Properties predicted by machine learning for materials that may not exist (not calculations).

ZnGaPTe (#160), (11-20)-oriented surface / ML-r²SCAN+rVV10 / estimated surface electronic gap: 1.02 eV
Be4P6N12O (#217), (110)-oriented surface / ML-DFT-r2SCAN / estimated surface electronic gap: 1.68 eV
LaMoO4 (#63), (100)-oriented surface / ML-r²SCAN+U / estimated surface electronic gap: 1.09 eV
FeO4 (C2/c), (10-1) surface / ML-r²SCAN+rVV10 / estimated surface electronic gap: 1.64 eV
Sc2S3 (scandium sesquisulfide) (#12), (010)-oriented surface / ML-r²SCAN+rVV10 / estimated surface electronic gap: 1.29 eV
Ba4ZnO5 (#12), (31-2)-oriented surface / ML-DFT-r2SCAN / estimated surface electronic gap: 2.46 eV
Rb4TiGeF12 (#121), (102)-oriented surface / ML-DFT-r2SCAN / estimated surface electronic gap: 4.63 eV
MgZnSb2 (#29), (110)-oriented surface / ML-r²SCAN+rVV10 / estimated surface electronic gap: 0.45 eV
clinopyroxene LiCrGe2O6 (#14), (110)-oriented surface / ML-r²SCAN+U / estimated surface electronic gap: 2.41 eV
Rb2ReCl6 (#216), (110)-oriented surface / ML-r²SCAN+U+rVV10 / estimated surface electronic gap: 1.81 eV
RaRuNbO6 (#149), (0001)-oriented surface / ML-DFT-r2SCAN / estimated surface electronic gap: 1.22 eV
layered antiperovskite Na4OI2, (112)-oriented surface / ML-DFT-r2SCAN / estimated surface electronic gap: 2.33 eV